These calculated values have been blurred a little, so none is exact

approximate r2SCAN meta-GGA run on garnet Y3Al5O12, interstitial Hf diffusion, 2+ charge state finished: migration energy (Em) for three-dimensional transport = 2.7 eV
approximate HSE06 hybrid DFT run on A-La2O3, complex of substitutional Y on the La site and substitutional Zr on the La site (remark: a level of Zr_La(0) may be missing) finished: pairing energy (positive = bound) for neutral defects = 0.07 eV
approximate HSE06 hybrid DFT run on α-quartz SiO2 (space group P3221), Ge on Si's site next to interstitial O finished: pairing energy (positive = bound) for Ge_{Si}^× + O_{i}^• + h⁺ -> (Ge_{Si}–O_{i})^•• = 1.13 eV
approximate HSE06 hybrid DFT run on zinc-blende GaAs (space group F-43m), B on Ga's site next to a vacancy of Ga (remark: B_Ga–v_Ga can rearrange into a lower defect; v_Ga can rearrange into a lower defect) finished: pairing energy (positive = bound) for Fermi energy at the valence band edge = 0.1 eV
approximate HSE06 hybrid DFT run on 2H-WSe2 (space group No. 194), complex of substitutional Mo on the W site and substitutional O on the Se site finished: pairing energy (positive = bound) for Fermi energy at the conduction band edge = -0.27 eV
approximate HSE06 hybrid DFT run on BN (space group F-43m), Be on B's site next to C on N's site finished: pairing energy (positive = bound) for Be_{B}′ + C_{N}^× -> (Be_{B}–C_{N})′ = 0.27 eV
approximate HSE06 hybrid DFT run on alpha-Al2O3 (space group R-3c), Hf on Al's site next to La on Al's site (remark: Hf_Al–La_Al(+3) may not be converged) finished: ε(3+/2+) − Ev = 0.18 eV
approximate HSE06 hybrid DFT run on monoclinic InGaZnO4 (space group No. 10), F interstitial defect, an ordered alloy (remark: F_i can rearrange into a lower defect) finished: ε(0/-) − Ev = 0.5 eV
approximate HSE06 hybrid DFT run on wurtzite AlN, complex of substitutional Si on the Al site and the N self-interstitial finished: pairing energy (positive = bound) for Fermi energy at mid-gap = 1.56 eV
approximate r2SCAN meta-GGA run on bulk 2H-WS2, interstitial Al diffusion, 1+ charge state (remark: r2SCAN's barrier changed by -0.12 eV from the smaller supercell to the larger, so it may not be converged in the cell's size) finished: Em in the (0 0 1) plane = 1.59 eV
approximate HSE06 hybrid DFT run on MgO (space group Fm-3m), Ti on Mg's site next to interstitial H finished: pairing energy (positive = bound) for Ti_{Mg}^•• + H_{i}^• -> (Ti_{Mg}–H_{i})^••• = -0.77 eV
approximate HSE06 hybrid DFT run on HfZrO4 (space group Pc), C on O's site next to Mg on Hf's site, an ordered alloy finished: pairing energy (positive = bound) for Fermi energy at the conduction band edge = -0.87 eV
approximate HSE06 hybrid DFT run on o-HfO2 (space group No. 29), complex of substitutional F on the O site and substitutional Mg on the Hf site finished: ε(-/3-) − Ev = 5.82 eV
approximate HSE06 hybrid DFT run on C-type Y2O3, complex of substitutional Al on the Y site and substitutional Hf on the Y site finished: pairing energy (positive = bound) for Al_{Y}′ + Hf_{Y}^× -> (Al_{Y}–Hf_{Y})′ = 0.44 eV
approximate r2SCAN meta-GGA run on zircon-type ZrSiO4, interstitial Sb diffusion, 1- charge state finished: Em along [0 0 1] = 0.97 eV
approximate HSE06 hybrid DFT run on zinc blende GaP (space group No. 216), complex of substitutional Cd on the Ga site and substitutional Zn on the Ga site finished: ε(-/2-) − Ev = 0.47 eV
approximate HSE06 hybrid DFT run on 4H-SiC, complex of substitutional Cl on the C site and substitutional N on the C site finished: ε(2+/+) − Ev = 2.16 eV
approximate HSE06 hybrid DFT run on baddeleyite (ZrO2), complex of substitutional Ge on the Zr site and substitutional Sr on the Zr site finished: pairing energy (positive = bound) for Fermi energy at mid-gap = 0.77 eV
approximate HSE06 hybrid DFT run on diamond cubic Si, complex of a substitutional S impurity and a substitutional Te impurity finished: ε(2+/+) − Ev = 0.75 eV
approximate HSE06 hybrid DFT run on 2H-MoS2 (space group No. 194), complex of substitutional P on the S site and the Mo vacancy (remark: P_S–v_Mo(0) can rearrange into a lower defect; P_S–v_Mo can rearrange into a lower defect) finished: pairing energy (positive = bound) for Fermi energy at the valence band edge = 1.45 eV
approximate HSE06 hybrid DFT run on orthorhombic Si2N2O (space group No. 36), complex of substitutional Al on the Si site and an O antisite on the N site finished: ε(+/0) − Ev = -0.55 eV
approximate HSE06 hybrid DFT run on zinc blende AlAs, complex of substitutional O on the As site and substitutional O on the As site finished: pairing energy (positive = bound) for Fermi energy at the valence band edge = 0.14 eV
approximate HSE06 hybrid DFT run on α-quartz GeO2 (space group P3121), Hf on Ge's site next to Si on Ge's site finished: pairing energy (positive = bound) for Hf_{Ge}^× + Si_{Ge}^× -> (Hf_{Ge}–Si_{Ge})^× = 0.23 eV
approximate HSE06 hybrid DFT run on α-SnO (space group No. 129), oxygen divacancy finished: pairing energy (positive = bound) for neutral defects = 0.43 eV
approximate HSE06 hybrid DFT run on bixbyite In2O3, complex of substitutional C on the O site and substitutional Ge on the In site finished: pairing energy (positive = bound) for neutral defects = 0.58 eV
approximate HSE06 hybrid DFT run on hafnon (HfSiO4), complex of substitutional N on the O site and a Si antisite on the Hf site finished: pairing energy (positive = bound) for neutral defects = 0.69 eV
approximate HSE06 hybrid DFT run on monoclinic Ga2O3, complex of substitutional Ca on the Ga site and the O vacancy finished: pairing energy (positive = bound) for Ca_{Ga}^• + V_{O}^•• -> (Ca_{Ga}–V_{O})^••• = 0.45 eV
approximate HSE06 hybrid DFT run on C-type Sc2O3, complex of substitutional Al on the Sc site and the O vacancy finished: pairing energy (positive = bound) for neutral defects = 0.65 eV
approximate HSE06 hybrid DFT run on TiO2 (space group P42/mnm), Zn migration by the interstitial mechanism, rutile, charge +2 finished: Em along [0 0 1] = 0.22 eV
approximate HSE06 hybrid DFT run on ZnO (space group P63mc), Be migration by the vacancy mechanism, wurtzite, on Zn's site, paired with a vacancy of Zn, charge -2 finished: migration energy (Em) for three-dimensional transport = 1.55 eV
approximate HSE06 hybrid DFT run on wurtzite BeO (space group P63mc), B on Be's site next to interstitial H (remark: B_Be–H_i(-4) may not be converged) finished: pairing energy (positive = bound) for B_{Be}′′′ + H_{i}′ -> (B_{Be}–H_{i})′′′′ = 0.43 eV
approximate HSE06 hybrid DFT run on zinc blende SiGe, complex of substitutional P on the Si site and the Ge vacancy, an ordered alloy (remark: P_Si–v_Ge(0) can rearrange into a lower defect; P_Si–v_Ge(-1) can rearrange into a lower defect) finished: Ec − ε(0/-) = 0.71 eV